Estimated by a model fitted to DFT

| Compound | Theory | Remark | Work of separation (WoS) [J/m²] |
|---|---|---|---|
| Hf2N2S (01-11)/TiO2 (101) (P4_2/mnm) junction | ML-estimated r2SCAN+rVV10 | - | 1.67 |
| Fd-3m HfW2(111) on Pm-3m Fe4N(100) | ML-estimated r2SCAN+rVV10 | - | 5.42 |
| Nb3Sn (100)/InTaO4 (110) junction | ML-estimated r2SCAN+rVV10 | this method failed a lab check: work of separation | 2.48 |
| RuAl (100)/hexagonal BN (0001) junction | ML-estimated r2SCAN+rVV10 | this method failed a lab check: work of separation | 1.48 |